Estimated by a model fitted to DFT

wurtzite BeO, one Fe atom in place of a host Be atom directly beside the Ba_Be substitutional defect by ML-HSE06 -> binding energy (positive if they attract) (Ba_Be(0) + Fe_Be(-1) → Ba_Be–Fe_Be(-1)) 0.49 eV
wurtzite GaN, nearest-neighbor pair of an extra, interstitial Cu atom and C in place of one Ga atom by estimated HSE06 -> E_B (neutral) 2.98 eV